Machine-learning estimates, not calculations

{"formula": "Cu2SnTe3(101)/Pt(111) interface", "xc": "ML-predicted r2SCAN+rVV10", "ideal work of separation [J/m2]": 2.27}